Estimates from a network trained on simulations.

[ML-r²SCAN] Hf3NiCoPtAl3 (R-3m): absorption of a small sphere in water (400 to 700 nm) = 13 μm²/μm³
[ML-r2SCAN+U] KCuLiP3S10 (C2/c): distance to the next conduction band of its spin = 0.0 eV
[ML-r²SCAN] Ba₂Pt₆GaB (R-3m, #166): interband ε2 (0.75 eV) = 29
[ML-DD-RSH-CAM] BaC2O4 (Pmna), interstitial H (remark: further charges may be stable): transition level below conduction band (+1/0) = 2.6 eV
[ML-r²SCAN] Ti₂MnCu (C2/m, #12): elastic constant (C33) = 192 GPa
[ML-r²SCAN] W₃Cu₁₂Au (P4/mmm, #123): largest spin moment within a sphere = 0.5 μB
[ML-r²SCAN] Sr₇FePt₆ (P-31c, #163): interband ε2 (5 eV) = 4.5
[ML-r²SCAN] Y₇Au₂Se₂ (Imm2, #44): resistivity times mean free path = 32 ×10⁻¹⁶ Ω m²
[ML-r2SCAN+rVV10 with HSE06 band edges] AgCl(100) (Fm-3m)/ScPdSb(110) (F-43m) heterostructure: conduction offset (film less substrate) = -0.2 eV
[ML-r²SCAN] Ba9Ca3FeCu3Pd2 (P2/m): states at Fermi level = 0.6 per eV per atom
[ML-r²SCAN] Mo6RhMg (Pm-3): permittivity at 633 nm (ε1) = -8
[ML-r²SCAN] Co₁₆Al₁₅B (P2/c, #13): largest spin moment within a sphere = 0.8 μB
[ML-r²SCAN] Ti₅Co₂Pt₂W (I4mm, #107): sunlight absorbed by an opaque piece = 42 %
[ML-r2SCAN+rVV10] RbTmO2 (R-3m): Poisson ratio = 0.25
[ML-r2SCAN with HSE06 band edges] Cu2CdSiTeSe3 (Cm), Te vacancy, in the growth that favours it most (remark: further charges may be stable): formation energy with Fermi level at valence band top (charge +1) = 2.0 eV
[ML-r²SCAN] SrFeGe₂ (C2/m, #12): unscreened plasma energy of free electrons = 2.6 eV
[ML-r²SCAN] YNiGa2In2 (Cmcm): highest plasma frequency = 5.4 eV
[ML-r²SCAN] Hf₂NiSe (P2₁/m, #11): resistivity times mean free path = 19 ×10⁻¹⁶ Ω m²
[ML-r²SCAN] BaSeF₅ (Imma, #74): hole density of states mass = 8 m_e
[ML-r2SCAN+U+rVV10] CsPbVBr₆ (P2₁, #4): distance to the next conduction band of its spin = 0.9 eV
[ML-r²SCAN] LaCo₄Ge (P6/mmm, #191): size of the spin polarisation at Fermi level = 31 %
[ML-r2SCAN+rVV10 shifted to the HSE06 gap] Cs2RbNbPo4 (Cmmm): refractive index at 589 nm (along c) = 3.0
[ML-r²SCAN] HfIr₅As (P4/mmm, #123): cohesive energy with spin-orbit coupling = 6.4 eV/atom
[ML-r2SCAN shifted to the HSE06 gap] Cs₂SrTa₂O₇ (C2/m, #12): efficiency of an ideal solar cell 0.5 μm thick by direct absorption = 0 %